Surrogate-model predictions

1. R-3m Bi2Te2Se(0001) on Fd-3m C(110): ML-r2SCAN+rVV10 work of separation 0.94 J/m^2
2. C2/m Hf2Te(001) on Fm-3m Ir(110): ML-r2SCAN+rVV10 work of separation 3.38 J/m^2
3. P4/nmm HfSiS(001) on P4/mmm TaRu(110): ML-r2SCAN+rVV10 work of separation 1.91 J/m^2
4. NbGa₃(101) on a Pt₂Ge(11-21) substrate: ML-r2SCAN+rVV10 work of separation 3.12 J/m^2
5. Ti₅Si₃(10-10) on a cubic C(100) substrate: ML-r2SCAN+rVV10 (remark: this method failed a lab check: work of separation) work of separation 4.83 J/m^2
6. CoSn(0001) on a BaO₂(001) substrate: ML-r2SCAN+rVV10 (remark: this method failed a lab check: work of separation) work of separation 0.62 J/m^2
7. F-43m ZnS(110) on Cmc21 Ca3Ti2O7(100): ML-r2SCAN+rVV10 work of separation 0.74 J/m^2
8. TiRu(111) on a CoSi₂(111) substrate: ML-r2SCAN+rVV10 work of separation 4.19 J/m^2
9. Ni₃P(110) on a Cu₂SnTe₃(010) substrate: ML-r2SCAN+rVV10 work of separation 1.28 J/m^2
10. ErMg(110) on a Ge₂Sb₂Te₅(0001) substrate: ML-r2SCAN+rVV10 (remark: this method failed a lab check: work of separation) work of separation 2.07 J/m^2
11. WP₂(010) on a Re(10-10) substrate: ML-r2SCAN+rVV10 work of separation 3.25 J/m^2
12. SrNb₄O₆(001) on a CoF₂(100) substrate: ML-r2SCAN+rVV10 (remark: this method failed a lab check: work of separation) work of separation 1.38 J/m^2